Approximate values from a learned model for known or invented materials

ML-r²SCAN predicts that FeS2 [Pm, monoclinic] has a m_h* of 1.7 m_e.